Learned estimates of DFT results for possibly hypothetical materials (not simulated directly).

## AgCu2SrBa4O9 [#223]
ML-r²SCAN results
reflectivity at 650 nm: 13.3 %

## intermetallic La2RhAgMg [#11]
ML-r²SCAN results
reflectivity at 650 nm: 55.7 %

## intermetallic Ti4MnIr5 [#47]
ML-r²SCAN results
reflectivity at 650 nm: 53.1 %

## Ti3Mg2GeSi [Imm2]
ML-r²SCAN results
reflectivity at 650 nm: 51.6 %

## OsGa3Zn2AlLa [#44]
ML-r²SCAN results
reflectivity at 650 nm: 57.0 %

## intermetallic ScTi2Mg5 [#139]
ML-r²SCAN results
reflectivity at 650 nm: 60.7 %

## intermetallic HfTa3Mo4 [#71]
ML-r²SCAN results
reflectivity at 650 nm: 57.5 %

## lithium magnesium silicide (Li4Mg3Si) [#155]
ML-r²SCAN results
reflectivity at 650 nm: 60.7 %

## GaPtIr2Mg2Y3 [#38]
ML-r²SCAN results
reflectivity at 650 nm: 56.7 %

## intermetallic Sr2Au2Ga [#15]
ML-r²SCAN results
reflectivity at 650 nm: 66.2 %

## Mg2Y24B3Se4 [#12]
ML-r²SCAN results
reflectivity at 650 nm: 50.1 %

## Tm3Cu4Al4 [Immm]
ML-r²SCAN results
reflectivity at 650 nm: 56.7 %

## CrZn4Al4Ti4Sr2Sb3 [#33]
ML-r²SCAN results
reflectivity at 650 nm: 51.2 %

## scandium lanthanum telluride (Sc5LaTe5) [#12]
ML-r²SCAN+rVV10 results
reflectivity at 650 nm: 26.1 %

## hafnium gold arsenide (Hf3Au2As4) [#12]
ML-r²SCAN results
reflectivity at 650 nm: 49.4 %

## intermetallic Sr2GaAu3Zn4 [#115]
ML-r²SCAN results
reflectivity at 650 nm: 71.1 %